Estimates for ideal, clean interfaces

When Fm-3m Ir(111) on I4/mcm V5Si3(101) is calculated with surrogate r²SCAN+rVV10, the W_sep is 5.54 J/m^2.

We ran surrogate r²SCAN+rVV10 on P6/mmm MgB2(10-10) on Pm-3m BaZrO3(110) (remark: this method failed a lab check: work of separation) and found that its W_sep is 1.84 J/m^2.

We ran surrogate r²SCAN+rVV10 on P4/nmm HfSiS(001) on Fm-3m LaSb(100) and found that its W_sep is 0.45 J/m^2.

When I-42d ZnSiAs2(100) on I41/a SrMoO4(001) is calculated with surrogate r²SCAN+rVV10, the W_sep is 0.33 J/m^2.

We ran surrogate r²SCAN+rVV10 on perovskite Ti3AlN (110)/orthorhombic Pt2Ge3 (100) and found that its W_sep is 4.55 J/m^2.

When the MoN (10−11)/Ce (001) interface is calculated with surrogate r²SCAN+rVV10 (remark: this method has passed no lab check, and failed one on pairs that react), the W_sep is 3.59 J/m^2.

We ran surrogate r²SCAN+rVV10 on tetragonal CaMoO4 (112)/rhombohedral KSmS2 (0001) and found that its W_sep is 0.33 J/m^2.

We ran surrogate r²SCAN+rVV10 on the ZrSiO4 (100)/RuAl (110) interface (remark: this method failed a lab check: a work of adhesion's change between two substrates) and found that its W_sep is 1.08 J/m^2.

When β-Mo2N (101)/rhombohedral InF3 (10-14) is calculated with surrogate r²SCAN+rVV10 (remark: this method failed a lab check: work of separation), the W_sep is 2.38 J/m^2.

We ran surrogate r²SCAN+rVV10 on monoclinic Sb2AsS2 (20-1)/orthorhombic Sb2S3 (100) and found that its W_sep is 0.33 J/m^2.

When the ε-TaN-structured TaN (11−20)/Ce (001) interface is calculated with surrogate r²SCAN+rVV10 (remark: this method has passed no lab check, and failed one on pairs that react), the W_sep is 3.03 J/m^2.

When trigonal GaPO4 (0001)/rhombohedral NaBiO3 (0001) is calculated with surrogate r²SCAN+rVV10, the W_sep is 0.51 J/m^2.

We ran surrogate r²SCAN+rVV10 on CsCl-type YbPd (111)/cubic LaRh2 (111) and found that its W_sep is 2.78 J/m^2.

We ran surrogate r²SCAN+rVV10 on TiSi2 (010) [Fddd]/trigonal SiO2 (10-10) (remark: this method failed a lab check: work of separation) and found that its W_sep is 2.12 J/m^2.

We ran surrogate r²SCAN+rVV10 on tetragonal NbTe4 (110)/B2 TiRe (110) and found that its W_sep is 2.58 J/m^2.

When β-PbF2 (110)/cubic CdTe (110) is calculated with surrogate r²SCAN+rVV10, the W_sep is 0.22 J/m^2.